Properties predicted by machine learning for possibly hypothetical materials (not first-principles results).

Task: estimate the ML model of a dielectric-dependent hybrid with spin–orbit coupling result for LaAlO3/BiAl0.75Sc0.25O3 on PbHfO3(001) (remark: this method failed a lab check).
Answer: electron barrier from the first layer into the second -1.47 eV